Machine-learning estimates, not calculations

[surrogate r2SCAN+rVV10] orthorhombic Cu₂SnTe₃(010)/ZrSi2-type HfGe₂(021): work of separation = 0.83 J/m2